Estimated by a model fitted to DFT

estimated HSE06 gives N at a site normally held by O directly beside an extra N atom between lattice sites in baddeleyite-type HfO2 a complex binding energy for total charge +4 of 0.96 eV.
surrogate HSE06 gives a complex of a Lu_Ge substitution and substitutional nitrogen on the germanium sublattice in zinc-blende SiGe (an ordered alloy) (remark: shallow levels aren't counted) a thermodynamic 0/-1 level above the valence band of 0.67 eV.